Surrogate-model predictions for known or invented materials:

compound & symmetry & case & theory & remark & result \\
\hline
As3O7F(310) surface & Cmmm & - & ML-r2SCAN meta-GGA & - & ionization potential 8.28 eV \\
strontium indium phosphide Sr2In5P5 & Pnma & (301) slab, from the bulk band edges & ML-HSE06 hybrid DFT & - & ionization potential 3.81 eV \\
a-Si24.3La5.6Al5.3O64.9 & - & - & ML-r2SCAN meta-GGA & a learned potential made the glass & static dielectric constant 7.03 \\
junction between MgTe0.25S0.75 and AlSb0.9375As0.0625 grown on CdS0.75Te0.25(110) & - & - & ML-HSE06 with spin–orbit coupling & this method failed a lab check & hole barrier from the first layer into the second -1.74 eV \\